tetragonal Tl2MnCl4 in I4/mmm, #139 by ML-r²SCAN+rVV10 -> hole eff. mass 2.97 m₀
a-Si0.61Al0.25Ge0.14Ox by ML-r²SCAN+rVV10 (remark: a learned potential made the glass) -> elastic modulus (E) 70 GPa
monoclinic SrBi2B4O10 in P21/c, #14, interstitial O, in the growth regime where the defect forms most readily by ML-r²SCAN with HSE06 band edges (remark: further charges may be stable) -> formation energy with the Fermi level at midgap 2.08 eV
a-La-Si-Ta-Mg-O-N (cation ratio La:Si:Ta:Mg = 32:30:29:9, N/(N+O) = 0.17) by an ML model of a learned potential -> mass density (ρ) 5.78 g cm⁻³
Mg3CdTe4 in P-43m, Mn on Cd's site by ML-HSE (remark: further charges may be stable) -> (0/+) charge transition level above the VBM 0.01 eV
In0.1875Ga0.8125As0.0625Sb0.9375/In0.1875Ga0.8125As0.1875Sb0.8125 on AlAs(001) by ML-HSE06 + spin-orbit coupling (remark: this method failed a lab check) -> ΔE_v (first layer relative to the second layer) 0.12 eV
monoclinic Ge2P2Se6 in P21/c, #14 by ML-r²SCAN -> electronic dielectric constant 8.9
orthorhombic Sr2Hf3Ga3Ag9Bi12 in Cmmm, #65 by ML-r²SCAN+rVV10 -> predicted electronic band gap 0.00 eV
junction between PbGe0.75Ti0.25O3 and Pb0.5Ba0.5TiO3, pseudomorphic on LaGaO3(001) by an ML model of a dielectric-dependent hybrid + spin-orbit coupling (remark: this method failed a lab check) -> ΔE_c (second layer relative to the first layer) -0.15 eV
cubic BaBi3 in Pm-3m, #221 by ML-r²SCAN -> intrinsic resistivity at 300 K 56 μΩ-cm
Y5Si3 contact to gallium nitride (000-1) by ML-r²SCAN with HSE06 band edges (remark: this method failed a lab check) -> n-type Schottky barrier height 0.75 eV
Zr3ScMo4C6 in C2/m by ML-r²SCAN -> intrinsic resistivity at 300 K 61 μΩ-cm
rhombohedral ordered Sn0.375Ge0.5Si0.125 in R3m, #160 by ML-HSE -> predicted electronic band gap 0.44 eV
a-Ge–Si–S (18 at.% Ge, 12 at.% Si and 70 at.% S) by an ML model of a learned potential -> mass density (ρ) 2.00 g cm⁻³
orthorhombic Rb8Ca6TcSnO14 in P21212, #18 by ML-r²SCAN -> average electron effective mass 4.2 m₀
K3DyNb2O8 in P-3m1 by ML-r²SCAN (remark: without LO-TO splitting) -> maximum zone-center phonon frequency (no LO-TO splitting) 929 cm^-1